VSi2 contact to c-BN(001) by ML-r2SCAN with HSE06 band edges (remark: this method failed a lab check) => electron barrier height 2.99 eV
Ga2SSe7Si4(100) (Ama2), from the bulk band edges by ML-r2SCAN+rVV10 => ionisation energy 5.54 eV